Estimated by a model fitted to DFT

{"compound": "alpha-quartz SiO2", "space_group": "P3221", "system": "Sc on Si's site next to interstitial Fe", "method": "ML-estimated HSE06", "pair binding energy for a Fermi level at mid-gap [eV]": 1.52}
{"compound": "wurtzite GaN", "system": "Br in place of one N atom paired with Si substituting for Ga", "method": "ML-HSE06", "binding energy, neutral complex from neutral partners [eV]": 0.16}
{"compound": "bulk 2H-WSe2", "system": "Ag in place of one W atom next to an extra, interstitial Fe atom", "method": "ML-estimated HSE06", "equilibrium binding energy at the valence band's top [eV]": 0.58}
{"compound": "θ-Al2O3", "system": "Ba on Al's site next to P on O's site", "method": "estimated HSE06", "remark": "shallow levels aren't counted", "ε(0/-1) above the valence band maximum [eV]": 3.59}
{"compound": "wurtzite AlN", "system": "Cr at an interstitial site and O occupying one N site side by side", "method": "ML-predicted HSE06", "remark": "shallow levels aren't counted", "location of ε(+3/+2) above the valence band edge [eV]": 1.07}
{"compound": "monoclinic HfO2", "space_group": "P21/c", "system": "nearest-neighbour pair of one Li atom in an interstitial position and the Nb_Hf substitutional defect", "method": "ML-estimated HSE06", "stabilization energy of the pair in Nb_Hf(+1) + Li_i(+1) → Nb_Hf–Li_i(+2) [eV]": -0.09}
{"compound": "tetragonal GeO2", "space_group": "#136", "system": "interstitial vanadium diffusion, rutile, +5 charge state", "method": "estimated r2SCAN", "migration barrier [eV]": 0.88}
{"compound": "wurtzite ZnO", "system": "C substituting for Zn paired with substitutional Se on the O site at nearest-neighbour distance", "method": "ML-predicted HSE06", "remark": "shallow levels aren't counted", "transition level below conduction band (+2/0) [eV]": 0.39}
{"compound": "3C-SiC", "system": "Al_C-Bi_Si pair", "method": "ML-estimated HSE06", "binding energy with pair and constituents neutral [eV]": 1.71}
{"compound": "Si3N4", "system": "interstitial Y in the +3 charge state, β-phase", "method": "ML-predicted r2SCAN", "hopping barrier for long-range diffusion [eV]": 0.28}
{"compound": "InGaZnO4", "space_group": "P2/m", "system": "Ti migration by the interstitial mechanism, ordered crystalline, charge +2", "method": "ML-estimated HSE06", "migration enthalpy [eV]": 1.2}
{"compound": "rutile SnO2", "system": "Zr on the Sn sublattice directly beside a vacancy on the Sn sublattice", "method": "estimated HSE06", "remark": "shallow levels aren't counted", "0/-1 level relative to the VBM [eV]": 1.83}
{"compound": "HfZrO4", "space_group": "Pc", "system": "Na_Hf-P_Zr complex, an ordered alloy", "method": "estimated HSE06", "remark": "shallow levels aren't counted", "position of the -2/-4 level above the VBM [eV]": 4.84}
{"compound": "diamond", "system": "interstitial K and an interstitial F atom side by side", "method": "ML-estimated HSE06", "neutral complex dissociation energy [eV]": 6.9}
{"compound": "hexagonal La2O3", "space_group": "P-3m1", "system": "complex of Hf in place of one La atom and P substituting for O", "method": "estimated HSE06", "remark": "shallow levels aren't counted", "ε(+6/+4) above the valence band maximum [eV]": 2.06}
{"compound": "diamond cubic Si", "system": "substitutional Ag on the Si site next to the Li interstitial", "method": "estimated HSE06", "energy gain upon Ag_Si(-2) + Li_i(+1) → Ag_Si–Li_i(-1) [eV]": 1.2}
{"compound": "beta-Ga2O3", "space_group": "C2/m", "system": "nearest-neighbour configuration of N on the O sublattice and Ta occupying one Ga site", "method": "surrogate HSE06", "binding energy (positive if they attract) (between neutral defects) [eV]": 1.99}
{"compound": "SiGe, ordered as zinc blende (the real alloy is random)", "system": "As on Si's site next to K on Ge's site", "method": "surrogate HSE06", "binding energy of the +2 complex [eV]": 0.41}
{"compound": "rutile TiO2", "system": "N_i defect immediately neighbouring the Hf_Ti substitutional defect", "method": "surrogate HSE06", "remark": "shallow levels aren't counted", "E_C − ε(+2/+1) [eV]": 1.91}
{"compound": "litharge-type SnO", "system": "S on O's site next to interstitial Cu", "method": "ML-HSE06", "binding energy (positive if they attract) (Fermi level at the conduction band's bottom) [eV]": 0.15}
{"compound": "tetragonal ZrO2", "system": "Au_i(+1)", "method": "estimated r2SCAN", "long-range migration barrier [eV]": 1.08}
{"compound": "zinc-blende GaP", "system": "nearest-neighbor pair of an oxygen atom at an interstitial site and substitutional iron on the gallium sublattice", "method": "ML-HSE06", "remark": "shallow levels aren't counted", "transition level below conduction band (0/-1) [eV]": 1.37}
{"compound": "cubic In2O3", "system": "Cl substituting for O directly beside As substituting for O", "method": "ML-estimated HSE06", "binding energy of the complex formed via As_O(+3) + Cl_O(+1) → As_O–Cl_O(+4) [eV]": -0.59}
{"compound": "zinc-blende InP", "system": "Cu atom occupying an In site next to Zn at an In site", "method": "estimated HSE06", "remark": "shallow levels aren't counted", "-1/-2 level relative to the VBM [eV]": 0.53}
{"compound": "cubic BN", "system": "complex of substitutional C on the B sublattice and Ta in place of one B atom", "method": "ML-HSE06", "neutral complex dissociation energy [eV]": 1.82}
{"compound": "zinc-blende GaAs", "space_group": "F-43m", "system": "Se occupying one As site as a nearest neighbour of Fe at an interstitial site", "method": "surrogate HSE06", "remark": "shallow levels aren't counted", "location of ε(+2/+1) above the valence band edge [eV]": 0.35}
{"compound": "zircon-type ZrSiO4", "system": "La atom occupying a Zr site paired with substitutional Li on the Zr sublattice", "method": "estimated HSE06", "remark": "shallow levels aren't counted", "(-1/-2) level measured from the valence band maximum [eV]": 1.4}
{"compound": "Si2N2O", "space_group": "Cmc21", "system": "Fe_i defect as a nearest neighbour of the Si vacancy", "method": "ML-predicted HSE06", "reaction energy gain for v_Si(0) + Fe_i(+1) → v_Si–Fe_i(+1) [eV]": 3.13}